The following values are all machine-learning estimates of the named functional's results, rather than calculations or measurements. Some random noise has been added.

Entry for one Ru atom in an interstitial position at the plane of contact between Ca5Ge3 and SiGe(110) (remark: an idealized interface): ML-predicted r2SCAN segregation energy (best interface site versus semiconductor bulk, negative values favour pile-up) = -1.47 eV.
With ML-predicted r2SCAN, the minimum segregation energy (interface minus semiconductor interior, at the most favourable site) for an interface between Zr and Ge(001) containing Al substituting for Ge (remark: an idealized interface) is about -0.9 eV.
The short answer is that the ML-predicted r2SCAN interfacial segregation energy for vanadium at an interstitial site at the boundary between Ge(111) and a film of TiSi2 (remark: an idealized interface) is about -4.3 eV.
In ML-predicted r2SCAN, the dopant segregation energy associated with the N-on-Ge substitution at the Ge(110) face beneath a layer of ZrGe2 (remark: an idealized interface) is about -2.2 eV.
ML-predicted r2SCAN bulk-to-interface segregation energy for a single Ga atom replacing Si at the junction of CuTe and Si(001) (remark: an idealized interface): about -1.42 eV.
In this work, the segregation energy (negative when the best interface site is more stable than a site inside the semiconductor) for Al on the Si sublattice at the junction of Cr3Si and Si(001) (remark: an idealized interface) at the ML-predicted r2SCAN level is -1.32 eV.
As for the Nb3Au2/Ge(001) interface with one Mg atom in place of a host Ge atom (remark: an idealized interface), the interface segregation energy (lowest-energy interface site minus semiconductor bulk site) with ML-predicted r2SCAN comes out at about -1.9 eV.
The segregation energy (negative when the best interface site is more stable than a site inside the semiconductor) that ML-predicted r2SCAN assigns to a single B interstitial at the boundary between SiGe(001) and a film of GdSi (FeB type) (remark: an idealized interface) is -3.0 eV.
The predicted interface segregation energy for substitutional B at the RhGa/Si(001) interface (remark: an idealized interface), using ML-predicted r2SCAN, is about -0.4 eV.
The segregation energy per dopant atom obtained with ML-predicted r2SCAN for Be occupying one Si site located at the Si(110)/TiN (rock salt) boundary (remark: an idealized interface) is about -2.0 eV.
For one N atom in an interstitial position in the interfacial region of amorphous Zr0.7La0.3O1.85/Si(001) (remark: an idealized interface; a learned potential made the glass), we find the ML-predicted r2SCAN energy of segregation (dopant at the optimal interface site minus dopant in the semiconductor) to be -1.05 eV.
